Surrogate-model predictions

formula	space group	system	functional	migration barrier [eV]
Sc2O3	Ia-3	As migration by the interstitial mechanism, bixbyite, charge -1	surrogate r²SCAN	1.14
SiC	F-43m	As migration by the interstitial mechanism, 3C, charge +2	ML-estimated HSE06	2.73
Si	Fd-3m	I migration by the interstitial mechanism, diamond-cubic, charge +1	ML-estimated r²SCAN	1.72
In2O3	Ia-3	C migration by the interstitial mechanism, bixbyite, charge 0	surrogate HSE06	2